Surrogate-model predictions

[estimated HSE06] monoclinic HfO2, extra, interstitial O atom beside P substituting for O (remark: shallow levels aren't counted): thermodynamic charge transition level (-1/-3) from the valence band = 3.53 eV